Learned estimates of DFT results for materials that may not exist

With ML-r²SCAN, we obtain for the Hf-Ni-Bi compound Hf$_{3}$Ni$_{4}$Bi$_{4}$ (space group I$\bar{4}$2m) a predicted band-gap deformation potential dE_g/d ln V of -1.64 eV.
Calculations on O$_{28}$SeSr$_{3}$W$_{12}$ (space group P$\bar{4}$3n) with ML-r²SCAN yield a predicted band-gap deformation potential dE_g/d ln V of 0.32 eV.
Calculations on CuTa$_{4}$O$_{11}$ (copper tantalum oxide) (space group Cm) with ML-r²SCAN yield a predicted band-gap deformation potential dE_g/d ln V of -0.01 eV.